Estimated by a model fitted to DFT

At the ML-r2SCAN level, vacancy-mediated Sr_Ni (V_Ni partner) in fcc Ni shows an energy barrier for diffusion (excluding formation) of 1.78 eV. According to ML-predicted r2SCAN, interstitially diffusing Co, q = 0 in GaN (wurtzite) has a diffusion barrier of 0.66 eV. At the surrogate r2SCAN level, the interstitial Fe atom, q = +3 in 3C-SiC shows a migration barrier of 3.02 eV. At the ML-predicted r2SCAN level, Sn(i) [+2] in bulk 2H-WSe2 shows a hopping barrier for long-range diffusion of 1.55 eV. According to ML-r2SCAN, B_i, q = +1 in CaF2 (Fm-3m) (fluorite-type) has a diffusion barrier of 1.38 eV. According to ML-predicted r2SCAN, diffusion of interstitial vanadium in zinc blende ZnS (F4̄3m) (+1 charge state) has a migration barrier of 1.01 eV. At the estimated HSE06 level, Zr_int carrying total charge +2 in GaSb (zinc-blende) shows a migration energy of 1.53 eV. According to surrogate r2SCAN, the 0 state of interstitial Te atoms in GaAs (F-43m) (zinc-blende) has a hopping barrier for long-range diffusion of 0.89 eV. At the ML-predicted r2SCAN level, Re_int in charge state +3 in SnO (tetragonal) shows a migration barrier of 1.24 eV. According to ML-predicted r2SCAN, Sc interstitial in charge state +3 in Ga2O3 (β-phase) has a migration barrier of 0.82 eV. At the estimated HSE06 level, C_N with a neighbouring V_N, q = +2 in Si2N2O (orthorhombic) shows a kinetic barrier to long-range diffusion of 3.74 eV. According to ML-r2SCAN, migration of interstitial Br in Cu2O (Pn-3m) (cuprite, charge +1) has a diffusion barrier of 0.35 eV. At the ML-predicted r2SCAN level, Br interstitial with charge -1 in GaP (F-43m) (zinc-blende) shows a diffusion barrier of 0.89 eV. At the ML-predicted HSE06 level, the +1 state of Cl_i in MgO (rock-salt) shows a long-range migration barrier of 1.51 eV. At the ML-r2SCAN level, the +3 state of Cr_i in BeO (P63mc) (wurtzite) shows a migration barrier of 2.21 eV. According to surrogate r2SCAN, Ta_Si–V_Si pair in charge state +1 in Si (diamond-cubic) has a migration barrier of 2.05 eV. According to ML-predicted r2SCAN, diffusing Ti interstitials in the +1 charge state in SnO2 (P42/mnm) (rutile) has a hopping barrier for long-range diffusion of 0.87 eV. According to ML-estimated r2SCAN, O-site S with an adjacent O vacancy in charge state 0 in Y3Al5O12 (garnet) has a migration energy of 3.82 eV. At the surrogate r2SCAN level, Zr_N–V_N pair in WC-type TaN shows a migration barrier of 4.68 eV. According to ML-predicted HSE06, Ar_i [0] in rhombohedral YOF has a rate-limiting migration barrier of 1.43 eV. At the ML-r2SCAN level, the S_O–V_O complex [0] in LiTaO3 (rhombohedral) shows a migration barrier of 3.33 eV. According to estimated r2SCAN, interstitial Hf, q = +4 in ZrO2 (tetragonal) has a migration barrier of 2.18 eV. At the ML-estimated r2SCAN level, interstitially diffusing Se with charge 0 in BN (F-43m) (zinc-blende) shows a migration energy of 2.51 eV. According to ML-predicted HSE06, the -1 state of As_int in InGaZnO4 (ordered crystalline) has a migration energy of 0.77 eV.